Machine-learning estimates, not calculations

Calculations on a cadmium–aluminum defect pair (Cd_In–Al_In) in c-In2O3 with surrogate hybrid DFT (HSE06) yield an E_bind for Al_In^{0} + Cd_In^{+1} -> (Al_In–Cd_In)^{+1} (energy cost of separating the pair) of 0.37 eV.

Calculations on a zirconium–molybdenum defect pair (Zr_Y–Mo_Y) in bixbyite Y2O3 with ML-hybrid DFT (HSE06) yield an E_bind for Mo_Y^{-1} + Zr_Y^{+1} -> (Mo_Y–Zr_Y)^{0} (energy cost of separating the pair) of 0.53 eV.

With estimated hybrid DFT (HSE06), we obtain for As migration by the interstitial mechanism in Y3Al5O12 [Ia-3d] (garnet, charge +5) a migration barrier of 1.61 eV.

Calculations on Ta_i diffusion in θ-Al2O3 (singly positive) with ML-estimated hybrid DFT (HSE06) yield a migration barrier of 1 eV.

With ML-hybrid DFT (HSE06), we obtain for W on Ga's site next to a vacancy of Ga in wurtzite GaN [P63mc] an E_bind for neutral defects (energy cost of separating the pair) of 5.13 eV.

With ML-hybrid DFT (HSE06), we obtain for Mg on Si's site next to interstitial vanadium (V, which isn't a vacancy) in α-quartz SiO2 [P3221] (remark: shallow levels aren't counted) a charge-state transition level (0/-1) referenced to the VBM of 4.02 eV.

With ML-estimated hybrid DFT (HSE06), we obtain for Ru_i diffusion in zinc-blende GaSb (net charge 0) a migration barrier of 0.85 eV.

Calculations on a lithium–iron defect pair (Li_i–Fe_i) in diamond cubic Si with ML-estimated hybrid DFT (HSE06) yield an E_bind for p-type limit, E_F = E_v (energy cost of separating the pair) of -0.25 eV.

Calculations on a phosphorus–indium defect pair (P_Al–In_Al) in zinc-blende AlAs with surrogate hybrid DFT (HSE06) (remark: shallow levels aren't counted) yield a charge-state transition level (+1/0) referenced to the VBM of 1.21 eV.

Calculations on a molybdenum–magnesium defect pair (Mo_Ga–Mg_Ga) in zinc-blende GaAs with ML-predicted hybrid DFT (HSE06) (remark: shallow levels aren't counted) yield a charge-state transition level (0/-1) referenced to the VBM of 1.01 eV.

Calculations on a vacancy of N next to interstitial C in wurtzite AlN [P63mc] with estimated hybrid DFT (HSE06) yield an E_bind for Va_N^{+1} + C_i^{-2} -> (Va_N–C_i)^{-1} (energy cost of separating the pair) of 3.7 eV.

With estimated hybrid DFT (HSE06), we obtain for Pt_i diffusion in diamond-cubic C (doubly positive) a migration barrier of 4.24 eV.